Learned estimates of DFT results for real and hypothetical materials.

compound	symmetry	method	lightness (L*)
Y3ZrAl8	R3m, rhombohedral	ML-r²SCAN	82.3